Crystal	Space group	Case	Theory	Remark	Result
HfMgGe6Mo3Rh	Amm2	-	ML-DFT (r2SCAN)	-	plasma frequency 2.46 eV
MnHCl3	P1	-	ML-r2SCAN+rVV10	-	mean electron effective mass 4.1 m_e
MgS (100)/InP (111)A stack, coincidence cell 3	-	-	ML-r2SCAN+rVV10 with HSE06 band edges	-	valence offset (film less substrate) -1.54 eV
lithium gadolinium double tungstate (LiGdW2O8)	P2/c, no. 13	-	ML-DFT (r2SCAN)	-	mean electron effective mass 6.0 m_e
NbZn3/Ga2AsP (001) Schottky contact	-	-	ML-r2SCAN with HSE06 band edges	this method failed a lab check	electron barrier 1.02 eV
Sr2HfCdAgAu	R-3, no. 148	-	ML-DFT (r2SCAN)	-	predicted band gap 0.00 eV
TiS2 contact to 1L-MoTe2	-	-	ML-r2SCAN+rVV10	-	unrelaxed work of separation 0.32 J/m²
Co (10-10) contact to 1L-SnSe	-	-	ML-r2SCAN+rVV10	-	unrelaxed work of separation 2.59 J/m²
Ca2Ti3Ni3RhAu9	P63/mmc, no. 194	-	ML-DFT (r2SCAN)	-	predicted band gap 0.00 eV
fcc palladium	-	single silicon impurity atom	ML-DFT (r2SCAN)	-	heat of solution from its element -1.83 eV
amorphous Fe56Ti39B5 oxide	-	-	ML-DFT (r2SCAN)	a learned potential made the glass	static dielectric constant 20.5
largely disordered Ir3Mg on amorphous ZrO2	-	-	ML-DFT (r2SCAN)	a learned potential made the glass; this method failed a lab check	effective work function 4.39 eV
Ra2OS	P4/nmm	-	ML-hybrid DFT (HSE06)	-	electronic permittivity 4.14
phosphorus(V) nitride (P3N5)	C2/c, no. 15	C on the N site (C_N)	ML-DD-RSH-CAM	further charges may be stable	transition level above valence band (0/-1) 2.19 eV
Zr16Sc16Po31Ge	P21/m, no. 11	-	ML-DFT (r2SCAN)	-	shear modulus 35.7 GPa
CaIrBi	F-43m, no. 216	-	ML-DFT (r2SCAN)	-	bulk modulus 82 GPa